Estimates, from a fitted model

Columns: ML-estimated m_e* [m₀]; ML-estimated ΔH_f [eV per atom]; ML-estimated dielectric constant; ML-estimated Young's modulus [GPa]
Mg$_{0.2}$Cd$_{0.8}$Se: 0.141, -0.9, 8.9, 41.6
Ca$_{0.3625}$Cd$_{1.0875}$In$_{1.1}$Sn$_{0.45}$O$_4$: 0.228, -1.9, 15.5, 142
CdCo$_2$Se$_4$: 0.79, -0.43, 15.6, 81
Rb5CdSi2As5: 0.371, -0.51, 10.8, 27.3
Zn$_2$PI: 0.306, -0.56, 9.4, 61
Li$_9$GaN$_4$: 0.428, -0.56, 10.2, 116
KBa$_3$GaHgAs$_4$: 0.238, -0.9, 17.0, 52
CdSb$_2$: 0.154, -0.03, 24.9, 42.6
Zn$_2$Ge: 0.140, -0.04, 21.8, 91
BaSc2Si4O12: 12.8, -3.4, 8.6, 162
BaBe$_2$As$_2$: 0.449, -0.74, 18.4, 103
RbHgSb: 0.0497, -0.39, 13.6, 33.6
Ge$_{0.25}$Ti$_{0.75}$O$_2$: 1.27, -2.9, 40.2, 233
KAg5Se3: 0.172, -0.37, 15.3, 34.7
Re$_2$Pb$_3$O$_7$: 0.91, -1.4, 43.6, 81
KCdSb: 0.093, -0.46, 15.0, 34.7
BLaSe$_3$: 2.18, -1.3, 15.0, 53
Na5Te2F: 0.251, -1.5, 9.7, 39.6
PtGe$_2$S$_4$: 0.460, -0.49, 11.3, 65
Rb$_3$SmMoS$_6$: 1.89, -1.4, 10.2, 31.0
Pb$_{0.9}$Ba$_{0.1}$O: 0.468, -1.3, 22.2, 42.6
Ba3MoSe5: 1.70, -1.6, 14.9, 46.8
Cs$_2$Ho$_2$SiSb$_4$: 0.52, -0.76, 14.1, 35.1
ZnIn3As4: 0.0301, -0.30, 14.5, 77
Al$_{0.034}$Cd$_{1.15}$In$_{1.666}$Sn$_{0.15}$O$_4$: 0.221, -1.7, 12.9, 132
DyAs$_5$: 0.350, -0.54, 18.9, 84
Mg3Ga3N5: 0.218, -0.8, 11.4, 223
NdZnGaO$_4$ (R$\bar{3}$m, no. 166): 0.366, -2.7, 15.1, 160
Cs$_6$MgTe$_4$: 0.349, -1.2, 7.6, 14.9
SrSnAs$_2$: 0.115, -0.68, 18.9, 54
SbSe$_3$ (Cmcm, no. 63): 0.342, -0.15, 30.8, 29.4
RbYSe$_2$: 0.56, -2.0, 10.5, 60